Estimated by a model fitted to DFT

A substitutional Mg impurity at the Ga site paired with a substitutional Ag impurity at the Ga site (MgGa–AgGa) in GaN was studied in surrogate HSE06, where its binding energy (positive if they attract) (Ag_Ga(+1) + Mg_Ga(-1) → Ag_Ga–Mg_Ga(0)) equals 0.56 eV.
Within estimated HSE06, Cd on In's site next to interstitial F in bixbyite In2O3 (Ia-3) is found to have a binding energy (positive if they attract) (Cd_In(0) + F_i(0) → Cd_In–F_i(0)) of 0.45 eV.
Within ML-estimated HSE06, Ta on Ga's site next to interstitial H in zinc-blende GaAs (F-43m) is found to have a binding energy (positive if they attract) (Fermi level at mid-gap) of 0.77 eV.
Within estimated HSE06, an interstitial Cu atom paired with a substitutional I impurity at the O site (Cuᵢ–I_O) in m-HfO₂ is found to have a binding energy (positive if they attract) (Fermi level at the host's own trapped hole's level) of -2.32 eV.
Within ML-HSE06, a substitutional Sb atom paired with a substitutional Pd atom (SbSi–PdSi) in Si is found to have a binding energy (positive if they attract) (Fermi level at mid-gap) of 0.28 eV.
Within ML-estimated HSE06, a substitutional S impurity at the Si site paired with a substitutional N impurity at the C site (SSi–NC) in 3C-SiC is found to have a binding energy (positive if they attract) (Fermi level at the valence band's top) of -1.69 eV.
An interstitial Cu atom paired with a substitutional Ti impurity at the Zr site (Cuᵢ–Ti_Zr) in monoclinic ZrO₂ (P2₁/c, #14) was studied in ML-estimated HSE06, where its binding energy (positive if they attract) (Ti_Zr(-1) + Cu_i(+1) → Ti_Zr–Cu_i(0)) equals 0.74 eV.
Within estimated HSE06, a substitutional Sn impurity at the Si site paired with a substitutional Sn impurity at the Si site (SnSi–SnSi) in beta-Si₃N₄ (P6₃/m, #176) is found to have a binding energy (positive if they attract) (Sn_Si(-2) + Sn_Si(-2) → Sn_Si–Sn_Si(-4)) of -1.24 eV.
A substitutional P impurity at the N site paired with a substitutional Ge impurity at the B site (PN–GeB) in c-BN was studied in estimated HSE06, where its binding energy (positive if they attract) (Fermi level at the conduction band's bottom) equals 0.89 eV.
Within ML-HSE06, a substitutional Y impurity at the Hf site paired with a substitutional P impurity at the Hf site (YHf–PHf) in ordered Hf₀.₅Zr₀.₅O₂ (Pc, #7) (ordered alloy phase) is found to have a binding energy (positive if they attract) (P_Hf(+1) + Y_Hf(-1) → P_Hf–Y_Hf(0)) of 0.45 eV.
A native N interstitial paired with an interstitial H atom (Nᵢ–Hᵢ) in AlN was studied in ML-predicted HSE06, where its binding energy (positive if they attract) (between neutral defects) equals 3.86 eV.
An interstitial H atom paired with a substitutional As impurity at the O site (Hᵢ–As_O) in beta-Ga₂O₃ (C2/m, #12) was studied in ML-predicted HSE06, where its binding energy (positive if they attract) (Fermi level at the host's own trapped hole's level) equals -1.33 eV.
Within estimated HSE06, an interstitial H atom paired with a substitutional Ca impurity at the Be site (Hᵢ–Ca_Be) in wurtzite BeO (P6₃mc, #186) is found to have a binding energy (positive if they attract) (Fermi level at the valence band's top) of 0.01 eV.
An interstitial F atom paired with a substitutional Sr impurity at the Si site (Fᵢ–Sr_Si) in α-quartz SiO₂ (P3₂21, #154) was studied in surrogate HSE06, where its binding energy (positive if they attract) (Sr_Si(0) + F_i(0) → Sr_Si–F_i(0)) equals 2.3 eV.
Within ML-HSE06, a substitutional Re impurity at the Mo site paired with a substitutional Nb impurity at the Mo site (ReMo–NbMo) in molybdenite (MoS₂) (P6₃/mmc, #194) is found to have a binding energy (positive if they attract) (Nb_Mo(-1) + Re_Mo(+1) → Nb_Mo–Re_Mo(0)) of 0.35 eV.
A substitutional Zn impurity at the Ga site paired with a substitutional Si impurity at the As site (ZnGa–SiAs) in CuAu-type In₀.₅Ga₀.₅As (ordered alloy phase) was studied in ML-predicted HSE06, where its binding energy (positive if they attract) (Fermi level at the conduction band's bottom) equals -0.56 eV.